We used a machine-learned model to estimate what the named method would give for every value below; these are not calculations or measurements. Some random noise has been added.

Result for a single C atom replacing Si at the plane of contact between Au and Si(111) (remark: an idealized interface), ML-estimated r2SCAN level, bulk-to-interface transfer energy (dopant energy at the best interface site minus that in the semiconductor): -0.4 eV.
The ML-estimated r2SCAN minimum segregation energy (interface minus semiconductor interior, at the most favourable site) for the S-on-Si substitution at the plane of contact between LaCu2 (relaxed from COD 1524225) and Si(111) (remark: an idealized interface) is about -2.5 eV.
For reference, the ML-estimated r2SCAN segregation energy (minimum dopant energy over interface sites minus its energy within the semiconductor) for Ni5Ga3 on Si(001) with substitutional S on the Si site at the interface (remark: an idealized interface) is -1.1 eV.
The value we adopt for the ML-estimated r2SCAN segregation energy (dopant energy at the best interface site minus that inside the semiconductor) of one O atom in an interstitial position at the interface that Ge(110) forms with TaSi2 (remark: an idealized interface) is -1.8 eV.
